* LaSnGe2Rh2 (Imma): ML-BEEF-vdW formation energy from the elements -0.72 eV atom⁻¹
* trigonal V4Ir2BN (P-3m1, #164): ML-DFT (r2SCAN) formation energy from the elements -0.76 eV atom⁻¹
* Hf3NbSe8 (P63/mmc): ML-r2SCAN+rVV10 formation energy from the elements -1.33 eV atom⁻¹
* tetragonal Hf5SiCo4 (P4/mmm, #123): ML-DFT (r2SCAN) formation energy from the elements -0.43 eV atom⁻¹